Estimated by a model fitted to DFT

surrogate r²SCAN+rVV10 predicts that P63/mmc Tc(10-11) on Cmc21 Cs2S3(110) (remark: this method failed a lab check: work of separation) has a separation work of 1.24 J m-2.
surrogate r²SCAN+rVV10 predicts that Fd-3m ZnRh2O4(100) on F-43m NbRuSb(100) has a separation work of 3.43 J m-2.